Approximate values: calculated results with some random noise added.

With approximate r2SCAN+rVV10 with HSE06 band edges, the p-type Schottky barrier height for ML PtSe2 supported on NbSe2 (remark: this method failed a lab check: a barrier's change between two contacts, against spectra) is about 0.44 eV.
With approximate hybrid DFT (HSE06), the Ec − ε(+2/+3) for C on O's site next to Y on Zr's site in HfZrO4 (Pc, an ordered alloy) (remark: the host may rearrange around C_O–Y_Zr(+3)) is about 3.07 eV.
For the ideal work of separation for a hexagonal Ru(10-11)/cubic BAs(110) stack (remark: this method failed a lab check: work of separation), the approximate r2SCAN+rVV10 value is about 3.5 J/m^2.
Approximate HSE06 with spin–orbit coupling | the C-doped a-Ti0.50Si0.50/Si contact (sample 1, dopant on Si site 1 in the film, coordination 4 Ti + 1 Si) | change in electron barrier height (ΔΦB,n) | -0.06 eV
For an orthorhombic Rb2PtS2(011)/monoclinic CaGa4O7(110) stack, approximate r2SCAN+rVV10 gives the ideal work of separation as about 0.79 J/m^2.
For Zn replacing Ge or Si at the interface between Si0.5Ge0.5 and the Si(110) substrate (0.6×10¹⁴/cm²) (remark: the alloy is an ordered stand-in), we find the approximate DFT (r2SCAN) ΔE_seg (Si0.5Ge0.5 bulk → interface) to be about 0.0 eV.
